Machine-learning estimates, not calculations

{"formula": "quartz-type GeO2", "case": "+1 state of the interstitial Fe atom", "xc": "ML-estimated HSE06", "migration barrier [eV]": 0.13}
{"formula": "bulk 2H-WS2", "case": "B occupying one W site paired with a single K interstitial at nearest-neighbour distance", "xc": "ML-predicted HSE06", "remark": "shallow levels aren't counted", "-1/-2 thermodynamic level (from VBM) [eV]": 0.73}
{"formula": "zinc-blende AlAs", "case": "Na occupying one Al site paired with C on the As sublattice at nearest-neighbour distance", "xc": "ML-predicted HSE06", "remark": "shallow levels aren't counted", "transition level above valence band (-2/-3) [eV]": 1.36}
{"formula": "rutile TiO2", "case": "Ti-site Y with an adjacent Ti vacancy in charge state -5", "xc": "ML-estimated r2SCAN", "migration barrier [eV]": 2.02}